* Ni2Au3Al4 (#12): ML-r²SCAN mean sound speed 2.26 km/s
* SrAgZn2Sn (#44): ML-r²SCAN mean sound speed 2.05 km/s
* Sm3Si4Ge2Rh6 (Fddd): ML-r²SCAN mean sound speed 3.12 km/s
* ThNi5In2 (Immm): ML-r²SCAN mean sound speed 2.32 km/s